compound, theory, remark, conduction band offset of the second layer with respect to the first layer [eV]
InAsP (P content 68.75%)–In0.5Al0.125Ga0.375Sb heterointerface grown on GaSb(001), ML-HSE06+SOC, this method failed a lab check, 0.60
MgSe–ZnTe heterointerface grown on ZnTe(001), ML-HSE06+SOC, this method failed a lab check, 0.29
InP–Zn0.5625Mg0.4375S0.4375Te0.5625 heterointerface grown on ZnSe(001), ML-HSE06+SOC, this method failed a lab check, 0.70
AlAsSb (Sb content 87.5%)–InAs heterointerface grown on In0.125Al0.875Sb(001), ML-HSE06+SOC, this method failed a lab check, -1.35
HgZnSe (Hg content 31.25%)–In0.5Al0.5As0.5Sb0.5 heterointerface grown on GaAs0.375Sb0.625(001), ML-HSE06+SOC, this method failed a lab check, 0.77
AlAsP (P content 12.5%)–Al0.6875Ga0.3125As0.3125P0.6875 heterointerface grown on ZnSe0.9375Te0.0625(110), ML-HSE06+SOC, this method failed a lab check, 0.00
Ge–GeSn (Sn content 3.125%) heterointerface grown on InP0.875Sb0.125(001), ML-HSE06+SOC, this method failed a lab check, -0.04
InGaAs (In content 68.75%)–In0.75Al0.25As0.5P0.5 heterointerface grown on In0.1875Al0.8125Sb(001), ML-HSE06+SOC, this method failed a lab check, 0.54
InSb–In0.125Al0.75Ga0.125Sb heterointerface grown on InAs(001), ML-HSE06+SOC, this method failed a lab check, 0.58
In0.125Al0.125Ga0.75N/In0.1875Al0.375Ga0.4375N on AlN(0001), ML-HSE06+SOC, this method failed a lab check, 0.10
In0.6875Al0.0625Ga0.25P–InGaP (In content 56.25%) heterointerface grown on GaAs(110), ML-HSE06+SOC, this method failed a lab check, 0.05
In0.25Ga0.75Sb/In0.125Al0.875Sb on InP(001), ML-HSE06+SOC, this method failed a lab check, 0.09
InAs–ZnSSe (Se content 87.5%) heterointerface grown on GaAs(110), ML-HSE06+SOC, this method failed a lab check, 0.67
GaAs–AlAsP (P content 93.75%) heterointerface grown on AlAs0.4375P0.5625(001), ML-HSE06+SOC, this method failed a lab check, -0.44
In0.75Ga0.25As0.5P0.5/In0.9375Al0.0625As on InP(001), ML-HSE06+SOC, this method failed a lab check, -0.21
InGaAs (In content 93.75%)–InGaSb (In content 12.5%) heterointerface grown on GaSb(001), ML-HSE06+SOC, this method failed a lab check, 0.81
AlAsP (P content 12.5%)–InAlAs (In content 50%) heterointerface grown on Al0.125Ga0.875As(001), ML-HSE06+SOC, this method failed a lab check, 0.05
Al0.5625Ga0.4375As0.375Sb0.625–Zn0.25Cd0.1875Mg0.5625S heterointerface grown on GaAs(001), ML-HSE06+SOC, this method failed a lab check, -0.09
In0.9375Ga0.0625As0.5P0.5/MgSe0.8125Te0.1875 on InP(110), ML-HSE06+SOC, this method failed a lab check, 0.98
InAsP (P content 93.75%)–In0.8125Al0.1875As0.9375Sb0.0625 heterointerface grown on GaAs(001), ML-HSE06+SOC, this method failed a lab check, -0.16
In0.125Al0.6875Ga0.1875As–CdSTe (Te content 62.5%) heterointerface grown on ZnSe(001), ML-HSE06+SOC, this method failed a lab check, -0.73
In0.25Ga0.75As0.125P0.875–In0.0625Al0.3125Ga0.625As heterointerface grown on InP(001), ML-HSE06+SOC, this method failed a lab check, -0.02
Al0.75Ga0.25As0.875P0.125–Al0.125Ga0.875As0.25P0.75 heterointerface grown on GaAs(001), ML-HSE06+SOC, this method failed a lab check, -0.05
GaAs–ZnSeTe (Te content 62.5%) heterointerface grown on GaSb(001), ML-HSE06+SOC, this method failed a lab check, 0.89